Machine-learning estimates

When Ni2GaSi (Fm-3m, No. 225) is calculated with ML-DFT (r2SCAN), the plasma frequency ωp is 6.83 eV.
When Sc5Ag9Pd20Au6 (I4/mmm, No. 139) is calculated with ML-DFT (r2SCAN), the plasma frequency ωp is 3.81 eV.
When Sc4Ti5NbN9 (P3m1, No. 156) is calculated with ML-DFT (r2SCAN), the ħω_p (r²SCAN) is 3.20 eV.
We ran ML-DFT (r2SCAN) on AuNbSe2 (P63/mmc) and found that its plasma frequency ωp is 0.66 eV.
When CaLaNi2 (R3m) is calculated with ML-r2SCAN+rVV10, from the Fermi surface, the mean plasma energy ħω_p is 2.97 eV.
When ordered LaPd2In0.5Ga1.5 (P-4m2, No. 115) is calculated with ML-DFT (r2SCAN), the plasma frequency ωp is 4.31 eV.
We ran ML-DFT (r2SCAN) on NbW5Mo4 (P4/mmm, No. 123) and found that its plasma frequency ωp is 6.58 eV.
When Sr4Au5Ta3 (Cm, No. 8) is calculated with ML-DFT (r2SCAN), the plasma frequency ωp is 2.25 eV.
When CaScSn6RuPt2 (R3m, No. 160) is calculated with ML-DFT (r2SCAN), the plasma frequency ωp is 3.22 eV.
We ran ML-DFT (r2SCAN) on Ni3InGa2 (P4/mmm, No. 123) and found that its plasma frequency ωp is 6.36 eV.
When Y2Sc5Al2Sn23Rh44 (C2/m, No. 12) is calculated with ML-DFT (r2SCAN), the plasma frequency ωp is 2.19 eV.
When MgNb2V3As3C3 (P-3m1) is calculated with ML-DFT (r2SCAN), the plasma frequency ωp is 2.70 eV.
We ran ML-DFT (r2SCAN) on Sr5Pt2B6 (R-3m) and found that its plasma frequency ωp is 2.16 eV.
When Sr3La6Tl4In2 (Pm, No. 6) is calculated with ML-DFT (r2SCAN), the plasma frequency ωp is 1.11 eV.
When TlCuGeF (P4/nmm, No. 129) is calculated with ML-DFT (r2SCAN), the plasma frequency ωp is 4.76 eV.
We ran ML-DFT (r2SCAN) on PrWSi (P4/nmm, No. 129) and found that its plasma frequency ωp is 3.49 eV.